Machine-learning estimates, not calculations

Formula & Method & Remark & Work of separation [J/m²] \\
\hline
Sr$_{2}$Ge(100)/MgWO$_{4}$(010) interface & ML-r²SCAN+rVV10 & - & 0.89 \\
Cu(111) deposited on Ti-terminated Ti$_{2}$SnC(0001) (211 MAX structure) & ML-r²SCAN+rVV10 & this method has passed no lab check, and failed one on pairs that react & 4.16 \\
PbTe(100)/GdNbO$_{4}$(110) interface & ML-r²SCAN+rVV10 & - & 0.56 \\
cubic TaN(100)/CuTe(001) interface & ML-r²SCAN+rVV10 & - & 1.2 \\